Estimates for ideal, clean interfaces

triclinic Nb$_{2}$Se$_{9}$ (001) grown on tetragonal K$_{2}$HgO$_{2}$ (001)
functional: ML-predicted r2SCAN+rVV10
work of separation: 0.18 J m⁻²